Calculated results with some random noise added

| compound | symmetry | system | method | result |
|---|---|---|---|---|
| polar orthorhombic HfO2 | - | titanium on the hafnium site next to a vacancy on the oxygen site | approximate HSE06 | energy lowering upon pairing, Ti_Hf(-2) + v_O(-2) → Ti_Hf–v_O(-4) 0.12 eV |
| beta-Ga2O3 | - | hafnium in place of one gallium atom next to sulfur substituting for oxygen | approximate HSE06 | reaction energy gain for Hf_Ga(+1) + S_O(+2) → Hf_Ga–S_O(+3) -1.09 eV |
| monoclinic ZrO2 | - | Ge on Zr's site next to La on Zr's site | approximate HSE06 | binding energy of the neutral pair 0.7 eV |
| HfZrO4 | Pc | complex of an Al_Hf substitution and a W atom occupying a Hf site, an ordered alloy | approximate HSE06 | pair binding energy at total charge +1 0.84 eV |
| α-quartz SiO2 | - | nitrogen replacing an oxygen atom beside gallium replacing a silicon atom | approximate HSE06 | energy lowering upon pairing, Ga_Si(-1) + N_O(-1) → Ga_Si–N_O(-2) -1.74 eV |